# Values estimated by a neural network for known or invented materials (not simulated directly)

Zr solute in hcp Co at 500 K was studied in ML-r2SCAN, where its grain-boundary segregation free energy ΔG_seg equals -0.9 eV.
Zr₈CaLi₂O₁₈ (P2₁2₁2₁) was studied in ML-r²SCANh, where its high-frequency relative permittivity equals 4.0.
Ge₃₅Sb₆Te₅₉ glass was studied in ML-r²SCAN+D3 (remark: a learned potential made the glass), where its predicted band gap excluding tail states equals 0.9 eV.
a Mn₃O(0001) slab (P-31c) was studied in ML-r2SCAN, where its surface energy per unit area equals 1.2 J/m².
Zn₂Ca₂NaAs₃ (R-3m) was studied in ML-r2SCAN, where its effective mass of a hole (m*h) equals 0.4 m0.
Ga(010)/B-ended Mo₂B(001) was studied in ML-r²SCAN+rVV10 (remark: this method failed a lab check), where its work of separation W_sep equals 2.7 J/m².
Within an ML model of the study of a defect (r²SCAN+rVV10, against HSE06's band edges), a F_Se center in ZnBa₂Se₃ (Pnma) (remark: further charges may be stable) is found to have an E_form (mid-gap Fermi level, growth conditions favoring the defect) of 1.0 eV.
Within ML-r2SCAN, a Pd₃Pa₂As(0001) slab (P6₃/mmc) is found to have a workfunction of 4.0 eV.
Within ML-r²SCAN+U, a Li₃Co₃P₄O₁₆(0 1 1) slab (P1) is found to have a surface energy per unit area of 0.7 J/m².
The (112) surface of Ni8Au3 (C2/m) was studied in ML-RPBE, where its ΔE_OH* (RPBE) equals 0.1 eV.
Within ML-HSE06 + SOC, Si0.5625Ge0.4375/Ge on Ge(110) (remark: this method failed a lab check) is found to have a valence band offset (Si₀.₅₆₂₅Ge₀.₄₃₇₅ relative to Ge) of -0.3 eV.
Within ML-r²SCAN+rVV10, Co(0001)/Mo-ended MoC(0001) (remark: this method failed a lab check) is found to have a work of separation W_sep of 4.9 J/m².
Ir(111) on Ti2N(101) (anti-rutile structure) was studied in ML-r²SCAN+rVV10 (remark: this method failed a lab check), where its work of separation W_sep equals 4.3 J/m².
TlSbO₂ (C2/c) was studied in ML-r2SCAN (remark: without LO-TO splitting), where its highest optical phonon frequency at Γ equals 600 cm-1.
Be₃B₈Se₆P₆ (Pmm2) (temperature: 300) was studied in ML-r2SCAN, where its r2SCAN-BTE orientationally averaged lattice thermal conductivity at room temperature in the isotopically pure limit equals 104 W/mK.
calcium lanthanum sulphide (CaLa₂S₄) (I-42d) was studied in ML-HSE06, where its predicted band gap equals 3.1 eV.
a PdMgF₆(01-12) slab (R-3) was studied in ML-r2SCAN, where its IP equals 9.6 eV.
a BaₓPb₁₋ₓSnO₃ (x = 0.5)/SrSnO₃ heterostructure (substrate: KNbO₃(001)) was studied in an ML model of a dielectric-dependent hybrid + SOC (remark: this method failed a lab check), where its valence band offset (Ba₀.₅Pb₀.₅SnO₃ relative to SrSnO₃) equals 0.8 eV.
Within ML-r²SCAN+rVV10, amorphous As11Se64Te25 (remark: a learned potential made the glass) is found to have a formation energy E_f of 0.1 eV atom⁻¹.
Within ML-r²SCAN+rVV10, a Ba₂Tl₆H₃Cl₇(1 1 -1) slab (Cm) is found to have an IP of 5.7 eV.
Within ML-r²SCAN with hybrid band edges, amorphous Al₀.₇Sc₀.₃O₁.₂₉N₀.₁₄/InAs (remark: a learned potential made the glass; this method failed a lab check) is found to have a conduction-band offset ΔEc (Al₀.₇Sc₀.₃O₁.₂₉N₀.₁₄ relative to InAs) of 3.5 eV.
AlTa3Te6 (P-3) was studied in ML-r2SCAN, where its predicted band gap equals 0.0 eV.
Within ML-r2SCAN, Bi₂Pd₃Ca₂ (C2/m) is found to have an intraband plasma frequency of 3.7 eV.
an AlHg₂LiS₄(0 0 1) slab (I-42m) (from the bulk band edges) was studied in ML-r²SCAN+rVV10, where its IP equals 6.0 eV.